# Values estimated by a neural network for known or invented materials

ML-r2SCAN+rVV10 run on P-3m1 AgScSe2(0001)/C2/c Lu2SiO5(10-1) junction (remark: this method failed a lab check) finished: work of separation W_sep = 0.85 J/m²
ML-HSE run on Cs2Te2S (space group #9) finished: electronic part of the relative permittivity (εel) = 5.55
ML-r²SCAN run on Ir5Pd (space group Cmmm), (010) surface finished: r2SCAN-calculated hydrogen adsorption energy ΔE_H = -0.59 eV
ML-r2SCAN+rVV10 run on a-Hf28.5Ba3.1Zr2.7O65.6 (remark: a learned potential made the glass) finished: mass density = 8.66 g/cm³
ML-r2SCAN+rVV10 run on Ni2PtS (space group #139), Pt and S on each other's sites, charge: 0 finished: antisite pair formation energy (nearby sites) = 1.94 eV
ML-r²SCAN run on Mo, dilute Ce solute finished: ΔH_sol (elemental solute reference) = 2.03 eV
ML-r2SCAN+rVV10 with HSE06 band edges run on Pm-3m Sr3BiN(100) grown on Pa-3 ZnSe2(100) finished: hole barrier from the film into the substrate = 0.77 eV
ML-r2SCAN+rVV10 with HSE06 band edges run on P63/mmc Zr(10-10) on I41/a CaZnF4(001) (remark: this method failed a lab check) finished: Ec − EF at the interface = 1.25 eV
ML-r²SCAN run on Sn solute in Ag at 750 K finished: free energy change per solute atom on segregation from the bulk to grain boundaries = -0.13 eV
ML-r²SCAN run on Al3In15Co2 (space group #166) finished: predicted bandgap = 0.00 eV
ML-r²SCAN run on Rh4CuC2S (space group #187) finished: G-modulus = 69 GPa
ML-r2SCAN+rVV10 with HSE06 band edges run on Fm-3m Co(110)/Fm-3m YN(100) (remark: this method failed a lab check) finished: Ec − EF at the interface = -0.12 eV
an ML model of a dielectric-dependent hybrid + spin-orbit coupling run on β-Al1.5In0.25Ga0.25O3/β-Al1.25In0.5Ga0.25O3 on β-Ga2O3(−201) (remark: this method failed a lab check) finished: hole barrier from the first layer into the second layer = -0.31 eV
ML-r²SCAN run on Zr2Ni/AlN(10-10) finished: energy per unit interface area = 1.37 J/m²
ML-r²SCAN run on Mg3In4Sn2W5 (space group #123) finished: predicted bandgap = 0.00 eV
ML-r²SCAN run on TiRu6Ge5 (space group #65) finished: plasma frequency = 3.11 eV
ML-r2SCAN+rVV10 with HSE06 band edges run on I-42m Zr3GeO8(001) grown on I4_1/amd HfSiO4(110) finished: hole barrier from the film into the substrate = 0.29 eV
ML-r2SCAN+rVV10 run on Rb3AlSe3 (space group #12), (10-1) face, from the bulk band edges finished: ionization energy = 3.73 eV
ML-r²SCAN run on HfZrO4 (space group #13) (remark: without LO-TO splitting) finished: highest phonon wavenumber at q = 0 (without LO–TO splitting) = 762 cm-1
ML-r2SCAN+U run on NiMn2Fe3(AsO4)6 (space group #1) finished: effective hole mass = 5.4 m0
ML-r²SCAN run on largely disordered CaTi/a-SiO2 interface (remark: a learned potential made the glass) finished: unrelaxed work of adhesion = 3.62 J/m²
ML-r2SCAN+D3 run on amorphous arsenic-antimony-tellurium-sulfur (19 at.% As, 4 at.% Sb, 11 at.% Te and 66 at.% S) (remark: a learned potential made the glass) finished: ΔEf = 0.01 eV per atom
ML-r2SCAN+rVV10 with HSE06 band edges run on Ni(111)–1L ZrSe3 interface (remark: this method failed a lab check) finished: Ec − EF at the interface = 0.23 eV
ML-r²SCAN run on Hf5Ga3 (space group P4/mmm), (001) surface finished: r2SCAN-calculated adsorption energy E_ads for CO = -3.44 eV
ML-r2SCAN+rVV10 run on Ba6SrI14 (space group #148), temperature: 300 finished: average lattice thermal conductivity κL at 300 K without isotope scattering (Boltzmann transport equation, r2SCAN) = 0.37 W/(m·K)
ML-r2SCAN+rVV10 run on P6/mmm NbAu2(11-20) on Fm-3m Cu(100) (remark: this method failed a lab check) finished: work of separation W_sep = 3.48 J/m²
ML-r²SCAN run on V4Se3O13 (space group P31m) finished: r2SCAN electronic dielectric constant = 4.92
ML-r²SCAN run on Y6AgO5 (space group #12) finished: predicted bandgap = 0.00 eV
ML-r²SCAN run on Sr3Zn2 (space group #71) finished: predicted bandgap = 0.00 eV
ML-r²SCAN run on Pd5SiSb (space group P4/mmm) finished: K0 = 167 GPa
ML-r2SCAN+rVV10 run on Pm-3n Mo3Si(100) on C2/m CoGe(001), fit 3 (remark: this method failed a lab check) finished: work of separation W_sep = 4.49 J/m²
ML-r²SCAN run on AgPdSbS3 (space group #19), (011) face finished: ionization energy = 5.46 eV